Output of a DFT surrogate for real and hypothetical materials

| compound | functional | remark | electron barrier from the first layer into the second [eV] |
|---|---|---|---|
| Al0.25Ga0.75As0.125P0.875/Hg0.125Zn0.875S on Zn0.9375Mg0.0625S(110) | ML-HSE06 with spin–orbit coupling | this method failed a lab check | -0.09 |